ML-DFT-HSE06 gives the point defect N_{Te} in CuGaTeSe (Cc) (remark: further charges may be stable) a transition level above valence band (0/-1) of 0.0 eV.
ML-r2SCAN with HSE06 band edges predicts that Au on Sm's site in NdSm2Au9O18 (P-1) (remark: further charges may be stable; 4f levels left out) has a transition level above valence band (0/-1) of 1.5 eV.
ML-r2SCAN with HSE06 band edges gives Cr on Nb's site in LaNbO4 (Pnna) (remark: further charges may be stable) a transition level above valence band (0/-1) of 2.6 eV.
ML-DFT-HSE06 gives the point defect V_{Y} in Li4YMgP3 (R3m) (remark: further charges may be stable) a transition level above valence band (0/-1) of 0.2 eV.
ML-r2SCAN with HSE06 band edges predicts that the point defect Ge_{P} in ordered In0.75Ga0.25P (P-43m) (remark: further charges may be stable) has a transition level above valence band (0/-1) of 0.3 eV.
ML-r2SCAN with HSE06 band edges gives the point defect As_{Al} in ordered Ga0.75Al0.25As (P-43m) (remark: further charges may be stable) a transition level above valence band (0/-1) of 1.8 eV.
ML-r2SCAN with HSE06 band edges predicts that N on O's site in Ca5Ru6Se2O23 (P-1) (remark: further charges may be stable) has a transition level above valence band (0/-1) of 1.4 eV.
ML-DD-RSH-CAM gives Cu on Mg's site in Cu2MgSnTe4 (I-42m) (remark: further charges may be stable) a transition level above valence band (0/-1) of 0.1 eV.
ML-DD-RSH-CAM gives N vacancy in CaSiN2 (Pna21) (remark: further charges may be stable) a transition level above valence band (0/-1) of 4.2 eV.
ML-r2SCAN with HSE06 band edges predicts that the point defect Pt_{O} in BaSi4O9 (P321) (remark: further charges may be stable) has a transition level above valence band (0/-1) of 4.1 eV.
ML-r2SCAN with HSE06 band edges predicts that the point defect O_{i} in CuBO3 (R-3c) (remark: further charges may be stable) has a transition level above valence band (0/-1) of 1.8 eV.
ML-DFT-HSE06 predicts that the point defect Li_{Zn} in Zn2Zr3O8 (C2/m) (remark: further charges may be stable) has a transition level above valence band (0/-1) of 0.6 eV.
ML-DFT-HSE06 gives the point defect Li_{Cd} in ordered Cd0.2Zn0.8Se (I-4m2) (remark: further charges may be stable) a transition level above valence band (0/-1) of 0.1 eV.
ML-DFT-HSE06 predicts that the point defect Be_{As} in BeSi3As2 (P-4m2) (remark: further charges may be stable) has a transition level above valence band (0/-1) of 0.2 eV.
ML-r2SCAN with HSE06 band edges predicts that the point defect Fe_{In} in ordered In0.5Ga0.5P (I-42d) (remark: further charges may be stable) has a transition level above valence band (0/-1) of 0.9 eV.
ML-r2SCAN with HSE06 band edges gives the point defect Pd_{Sc} in ScVO4 (I41/amd) (remark: further charges may be stable) a transition level above valence band (0/-1) of 2.4 eV.
ML-DFT-HSE06 gives the point defect Se_{Ga} in Zn3Ga2Se6 (I4122) (remark: further charges may be stable) a transition level above valence band (0/-1) of 1.1 eV.
ML-r2SCAN with HSE06 band edges gives the point defect Al_{Hf} in BaHfSi3O9 (P-6c2) (remark: further charges may be stable) a transition level above valence band (0/-1) of 1.8 eV.
ML-r2SCAN with HSE06 band edges predicts that the point defect V_{H} in Sn(OH)Br (Pnma) (remark: further charges may be stable) has a transition level above valence band (0/-1) of 0.7 eV.
ML-r2SCAN with HSE06 band edges predicts that the point defect V_{O} in KLaW2O8 (C2/m) (remark: further charges may be stable) has a transition level above valence band (0/-1) of 4.8 eV.
ML-DD-RSH-CAM predicts that the point defect N_{O} in AuOF (R-3) (remark: further charges may be stable) has a transition level above valence band (0/-1) of 3.9 eV.
ML-DFT-HSE06 predicts that the point defect P_{S} in PdS (P42/m) (remark: further charges may be stable) has a transition level above valence band (0/-1) of 0.6 eV.
ML-DFT-HSE06 gives the point defect C_{O} in BiY7O12 (C2/c) (remark: further charges may be stable) a transition level above valence band (0/-1) of 1.9 eV.
ML-r2SCAN with HSE06 band edges gives Si on Ga's site in YGa7N8 (R3m) (remark: further charges may be stable) a transition level above valence band (0/-1) of 3.2 eV.
ML-DFT-HSE06 predicts that the point defect Li_{Sr} in SrSn(PO4)2 (C2/c) (remark: further charges may be stable) has a transition level above valence band (0/-1) of 0.8 eV.
ML-r2SCAN with HSE06 band edges predicts that the point defect V_{H} in CaAlSiO4H (C2/c) (remark: further charges may be stable) has a transition level above valence band (0/-1) of 3.1 eV.
ML-DFT-HSE06 predicts that N on O's site in AgZnAsO4 (P21/c) (remark: further charges may be stable) has a transition level above valence band (0/-1) of 1.7 eV.
ML-r2SCAN with HSE06 band edges predicts that Zn vacancy in LiSmZn8Te7S3 (Pmc21) (remark: further charges may be stable; 4f levels left out) has a transition level above valence band (0/-1) of 0.3 eV.
ML-r2SCAN with HSE06 band edges gives Ga on Hf's site in HfSiO4 (I41/amd) (remark: further charges may be stable) a transition level above valence band (0/-1) of 1.1 eV.
ML-DFT-HSE06 gives the point defect Pr_{Cd} in Cu2CdSiTe2S2 (Fmm2) (remark: further charges may be stable; 4f levels left out) a transition level above valence band (0/-1) of 1.2 eV.
ML-DD-RSH-CAM gives the point defect Ti_{Sc} in Cs4Th2Sc2Ti2O13 (I-4) (remark: further charges may be stable) a transition level above valence band (0/-1) of 5.9 eV.
ML-r2SCAN+rVV10 with HSE06 band edges gives N on S's site in WS2 (P63/mmc) (remark: further charges may be stable) a transition level above valence band (0/-1) of 0.1 eV.